Surrogate-model predictions

estimated r²SCAN+rVV10 run on cubic Ir(111) with a hexagonal NbB2(0001) overlayer finished: work of separation = 6.25 J/m²
estimated r²SCAN+rVV10 run on rhombohedral ZnSnO3(11-20) with a cubic RuAl(100) overlayer (remark: this method failed a lab check: work of separation) finished: work of separation = 2.57 J/m²
estimated r²SCAN+rVV10 run on bcc K(111) with a fcc Co(110) overlayer finished: work of separation = 1.09 J/m²
estimated r²SCAN+rVV10 run on La(111) on Li2O(111) (antifluorite structure) (remark: this method failed a lab check: a work of adhesion's change between two substrates) finished: work of separation = 0.57 J/m²
estimated r²SCAN+rVV10 run on rutile RuO2(110) with a CrB-type TaB(111) overlayer finished: work of separation = 3.68 J/m²
estimated r²SCAN+rVV10 run on orthorhombic PdSi(101) with a FeB-type ZrGe(010) overlayer finished: work of separation = 2.4 J/m²
estimated r²SCAN+rVV10 run on B2 VTc(111) with an A15 Nb3Au(100) overlayer finished: work of separation = 5.03 J/m²
estimated r²SCAN+rVV10 run on Fm-3m PaAs(100) on Pm-3m MgAu(100) finished: work of separation = 1.84 J/m²
estimated r²SCAN+rVV10 run on L12 HfIr3(100) with a C15 YNi2(100) overlayer finished: work of separation = 4.5 J/m²
estimated r²SCAN+rVV10 run on tetragonal LaCuOSe(102) with a bcc Nb(100) overlayer (remark: this method failed a lab check: work of separation) finished: work of separation = 2.11 J/m²
estimated r²SCAN+rVV10 run on cubic ScSb(100) with an orthorhombic CaTi2O4(001) overlayer finished: work of separation = 1.22 J/m²
estimated r²SCAN+rVV10 run on rock salt-structured NbC(001)–CuPd(110) interface (remark: this method has passed no lab check, and failed one on pairs that react) finished: work of separation = 2.68 J/m²
estimated r²SCAN+rVV10 run on Fd-3m Si(100) on Cmc21 K2Se3(010) finished: work of separation = 1.72 J/m²
estimated r²SCAN+rVV10 run on enargite-type Cu3PSe4(010) with a cubic CoSi2(111) overlayer (remark: this method failed a lab check: work of separation) finished: work of separation = 1.41 J/m²
estimated r²SCAN+rVV10 run on D022 NbGa3(112) with a bcc Na(100) overlayer finished: work of separation = 1.09 J/m²
estimated r²SCAN+rVV10 run on Cu3Au(111) on NbSi2(0001) (C40 structure) (remark: this method has passed no lab check, and failed one on pairs that react) finished: work of separation = 3.23 J/m²
estimated r²SCAN+rVV10 run on rhombohedral Ba2BiSbO6(0001) with a fcc Ag(110) overlayer (remark: this method failed a lab check: work of separation) finished: work of separation = 0.73 J/m²
estimated r²SCAN+rVV10 run on WC-type ZrTe(10-10) with a bcc Mo(111) overlayer finished: work of separation = 2.1 J/m²
estimated r²SCAN+rVV10 run on hexagonal HfB2(10-11) with a C15 NdPt2(110) overlayer finished: work of separation = 3.41 J/m²
estimated r²SCAN+rVV10 run on tetragonal Ir3Si(101) with a cubic ZrN(100) overlayer finished: work of separation = 3.39 J/m²
estimated r²SCAN+rVV10 run on P63mc MoN(10-11) on Pnma PtGe(001) finished: work of separation = 2.64 J/m²
estimated r²SCAN+rVV10 run on Os(0001) on HfGeO4(112) (scheelite structure) (remark: this method failed a lab check: a work of adhesion's change between two substrates) finished: work of separation = 1.99 J/m²
estimated r²SCAN+rVV10 run on cubic ScSb(100) with a monoclinic Ni5Ge3(100) overlayer finished: work of separation = 2.05 J/m²
estimated r²SCAN+rVV10 run on I41/a CaZnF4(001) on I-42d CaGeN2(110) finished: work of separation = 2.06 J/m²
estimated r²SCAN+rVV10 run on hexagonal Pt2Si3(0001) with a cubic CoSi2(111) overlayer finished: work of separation = 3.33 J/m²
estimated r²SCAN+rVV10 run on tetragonal MgH2(100) with a rhombohedral Tl2O(0001) overlayer finished: work of separation = 0.23 J/m²
estimated r²SCAN+rVV10 run on cubic ScS(100) with a fcc Pt(110) overlayer finished: work of separation = 3.21 J/m²
estimated r²SCAN+rVV10 run on Ti-terminated 312 MAX-structured Ti3AlC2(0001)–Ir(001) interface (remark: this method has passed no lab check, and failed one on pairs that react) finished: work of separation = 6.77 J/m²
estimated r²SCAN+rVV10 run on half-Heusler YPtSb(110) with a cubic ZrRu(110) overlayer (remark: this method failed a lab check: work of separation) finished: work of separation = 3.34 J/m²
estimated r²SCAN+rVV10 run on Pm-3m HfIr3(111) on Fd-3m HfW2(111) finished: work of separation = 6.02 J/m²
estimated r²SCAN+rVV10 run on rhombohedral Sb(0001) with an orthorhombic PtGe2(110) overlayer finished: work of separation = 0.52 J/m²
estimated r²SCAN+rVV10 run on SiO2(001) [P41212] with a hexagonal Cd(0001) overlayer (remark: this method failed a lab check: work of separation) finished: work of separation = 0.78 J/m²